Surrogate-model predictions

Within ML-estimated r2SCAN, the interstitial Sb atom with charge +1 in Sc2O3 (bixbyite) is found to have a migration enthalpy of 1.34 eV.
Within surrogate HSE06, a nearest-neighbor pair of a Sb_In substitution and La on the In site in zinc-blende InP (remark: shallow levels aren't counted) is found to have a +2/+1 charge-state transition energy above the VBM of 0.83 eV.